Approximate values from a learned model for materials that may not exist:

Compound & Space group & Case & Method & Remark & (0/1-) thermodynamic transition level above the valence band edge [eV] \\
\hline
Cs2Te3 & Cmc21 & Sb on Te's site & ML-DD-RSH-CAM & further charges may be stable & 1.2 \\
CuSCN & R3m, rhombohedral & native N interstitial & ML-r2SCAN+rVV10 with HSE06 band edges & further charges may be stable & 1.0 \\
AlBe2Li4RbTe6 & I-42m, no. 121 & Al-site vacancy & ML-DFT-HSE06 & further charges may be stable & 0.9 \\
BaMg$_2$AlO$_4$F & I4/mcm, tetragonal & O vacancy & ML-DFT-HSE06 & further charges may be stable & 6.3 \\
ordered Ga$_{0.25}$Al$_{0.75}$N & Cm, monoclinic & Ti replacing Al & ML-r2SCAN with HSE06 band edges & further charges may be stable & 4.7 \\
orthorhombic Sc$_2$W$_3$O$_{12}$ & - & Br replacing O & ML-DFT-HSE06 & further charges may be stable & 5.3 \\
AlAs & F-43m & Be on Al's site & ML-r2SCAN with HSE06 band edges & further charges may be stable & 0.1 \\
Zn$_3$Sb$_5$P$_3$O$_{18}$ & Cmce, orthorhombic & native P interstitial & ML-r2SCAN with HSE06 band edges & further charges may be stable & 3.0 \\
Mg3Sc4Te5Se4 & I-4m2 & Mo on Mg's site & ML-r2SCAN+rVV10 with HSE06 band edges & further charges may be stable & 1.2 \\
CuP10 & P-1 & O on P's site & ML-DFT-HSE06 & further charges may be stable & 1.2 \\
Y$_2$Se$_3$ & Cc, monoclinic & Si replacing Y & ML-DD-RSH-CAM & further charges may be stable & 1.7 \\
GaSb4F13 & I-4 & F vacancy & ML-r2SCAN with HSE06 band edges & further charges may be stable & 3.5 \\
ordered ZrTe$_{0.5}$S$_{1.5}$ & P3m1, trigonal & antisite Te on the Zr sublattice & ML-DD-RSH-CAM & further charges may be stable & 0.6 \\
B$_{17}$O$_{21}$N$_3$ & P1, triclinic & antisite B on the N sublattice & ML-r2SCAN with HSE06 band edges & further charges may be stable & 4.3 \\
Ag2CdSnSeTe3 & Cm & O on Se's site & ML-DFT-HSE06 & further charges may be stable & 0.8 \\
ordered Ge$_{0.5}$Si$_{0.5}$ & F$\bar{4}$3m, cubic & Al replacing Si & ML-r2SCAN with HSE06 band edges & further charges may be stable & 0.0 \\
Ga8As7P & F-43m & P on As's site & ML-r2SCAN with HSE06 band edges & further charges may be stable & 1.6 \\
YZnAsO & P4/nmm, tetragonal & Li replacing Zn & ML-DFT-HSE06 & further charges may be stable & 0.0 \\
aktashite (Cu$_6$Hg$_3$As$_4$S$_{12}$) & - & Er replacing S & ML-DD-RSH-CAM & further charges may be stable; 4f levels left out & 1.1 \\
C$_6$H$_{15}$N$_3$O$_{10}$P$_2$ & P2$_1$, monoclinic & P vacancy & ML-DFT-HSE06 & further charges may be stable & 3.0 \\
C$_7$H$_{10}$Al$_3$FBrO$_{12}$P$_3$ & P$\bar{1}$, triclinic & P vacancy & ML-DFT-HSE06 & further charges may be stable & 3.6 \\
TeSe$_5$ & C2, monoclinic & B replacing Se & ML-r2SCAN+rVV10 with HSE06 band edges & further charges may be stable & 0.5 \\
SrLi$_4$Al$_2$Ga$_6$Sb$_{10}$ & Imm2, orthorhombic & Tc replacing Sb & ML-DFT-HSE06 & further charges may be stable & 0.3 \\
ordered K$_{0.5}$Rb$_{0.5}$LiMgS$_2$ & Pc, monoclinic & Co replacing Li & ML-DFT-HSE06 & further charges may be stable & 4.1 \\